Estimated by a model fitted to DFT

- m-HfO2, Li atom at an interstitial site beside an O vacancy: surrogate HSE06 Fermi-level-dependent binding energy at mid-gap -0.17 eV